Estimated by a model fitted to DFT

At the ML-estimated r2SCAN+rVV10 level, the Ce(001)–Ti-terminated aluminium diboride-structured TiB2(0001) interface (remark: this method has passed no lab check, and failed one on pairs that react) shows an interfacial work of separation of 3 J m⁻².